According to ML-DFT-HSE06, TaK2SbO6 in P23, No. 195 has an electronic permittivity of 3.23.